Crystal & Symmetry & Theory & Remark & Result \\
\hline
monoclinic BCsKNaP$_{2}$ & P2$_{1}$/m, no. 11 & ML-DFT (r2SCAN) & without LO-TO splitting & maximum zone-center phonon frequency (no LO-TO splitting) 1121 cm⁻¹ \\
CaTb2S6 & C2/m & ML-DFT (r2SCAN) & - & electronic contribution to the dielectric constant from r2SCAN 6.1 \\